Surrogate-model predictions

| Crystal | Space group | Case | Functional | Migration barrier [eV] |
|---|---|---|---|---|
| InGaAs2 | P-4m2 | +1 state of F on As moving with a neighbouring V_As, ordered zinc-blende | ML-r2SCAN | 2.32 |
| ZnO | P63mc | interstitial C diffusion, wurtzite, charge -2 | surrogate r2SCAN | 1.47 |
| LiTaO3 | R3c | interstitial germanium diffusion, rhombohedral, charge 0 | ML-predicted r2SCAN | 0.84 |
| GaAs | - | C_As bound to a nearest-neighbour As vacancy in the 0 charge state, zinc-blende | ML-HSE06 | 2.48 |